At the ML-DFT (PBEsol) level, LiB₆C₈N₆ (Pm, No. 6) shows an electrical resistivity at 300 K of 11.4 μΩ cm.

According to ML-r2SCAN meta-GGA, the Ni₃Sc₂C (010) surface (Pmma, No. 51) has a work function of 3.89 eV.